Q: What does ML-r²SCAN with hybrid band edges give for amorphous Mg2Tm2O5 on GaN (remark: a learned potential made the glass; this method failed a lab check; 4f levels left out)?
A: The conduction band lineup (Mg2Tm2O5 measured from GaN) is 1.18 eV.

Task: estimate the ML-HSE06 + SOC result for the In0.5Al0.1875Ga0.3125As/GaSb0.4375As0.5625 heterojunction grown on InP(001) (remark: this method failed a lab check).
Answer: valence band lineup (In0.5Al0.1875Ga0.3125As measured from GaAs0.5625Sb0.4375) -0.46 eV

Q: What does ML-hybrid DFT (HSE06) give for C12H20MnNb6O8S2 [C2/m, No. 12]?
A: The predicted band-gap energy is 1.97 eV.

Task: estimate the ML-r²SCAN+rVV10 result for the iron diphosphide (010) [Pnnm]/silver tetrafluoroaurate (100) [I4/mcm] interface (remark: this method failed a lab check).
Answer: work of separation W_sep 2.09 J m-2

Q: What does ML-r²SCAN with HSE06's shift give for amorphous La58Ta25Cu10Hf7 oxide (remark: a learned potential made the glass; this method failed a lab check)?
A: The predicted Tauc optical gap is 4.66 eV.

Q: What does ML-RPBE give for the (211) surface of ScHfZr6 [Amm2]?
A: The RPBE-calculated hydrogen adsorption energy ΔE_H* is -0.99 eV.

Task: estimate the ML-HSE06 + SOC result for the Hg0.375Zn0.625S0.625Se0.375/Ge0.75Si0.25 heterojunction grown on Zn0.3125Cd0.6875Se(110) (remark: this method failed a lab check).
Answer: valence band lineup (Hg0.375Zn0.625S0.625Se0.375 measured from Si0.25Ge0.75) -1.18 eV

Q: What does ML-r²SCAN with HSE06's shift give for glassy germanium-silicon-tellurium-selenium (13 at.% Ge, 61 at.% Si, 13 at.% Te and 13 at.% Se) (remark: a learned potential made the glass; this method failed a lab check)?
A: The predicted Tauc optical gap is 1.05 eV.

Q: What does ML-DFT (r2SCAN) give for Au3Cd4Ba(1 0 0) surface [P4/mmm, No. 123]?
A: The surface energy σ is 0.70 J m-2.

Task: estimate the ML-r²SCAN+rVV10 result for BL TiBr4 (remark: this method failed a lab check).
Answer: ideal work of separation 0.177 J m-2

Q: What does ML-r²SCAN+rVV10 with HSE06 band edges give for monolayer BiOCl on Pb(100) (remark: this method failed a lab check)?
A: The electron Schottky barrier is -0.30 eV.

Task: estimate the ML-DFT (r2SCAN) result for Cu3Ta2Pt2 [P-3m1, No. 164].
Answer: modulus of rigidity 60 GPa

Q: What does an ML model of a learned potential give for amorphous Si84Y10Ti6 oxynitride with 8% N?
A: The mass per unit volume is 2.56 g/cc.

Q: What does ML-r²SCAN+U give for SnCuO3 [R-3, No. 148]?
A: The CBM effective mass is 1.20 m_e.

Q: What does ML-r²SCAN+rVV10 give for monolayer PtS2 on Td-MoTe2?
A: The rigid work of separation is 0.29 J m-2.

Q: What does ML-r²SCAN+rVV10 give for amorphous C59Ge22Si19 oxide (remark: a learned potential made the glass)?
A: The density (d) is 2.88 g/cc.